Surrogate-model predictions

HfO2 (Pca21), interstitial Cu atoms in charge state 0, polar orthorhombic by ML-estimated r2SCAN => migration barrier 1.18 eV
diamond-cubic Ge, B_Ge-Ni_i complex by estimated HSE06 => energy lowering upon pairing, B_Ge(-1) + Ni_i(0) + h⁺ → B_Ge–Ni_i(0) 0.3 eV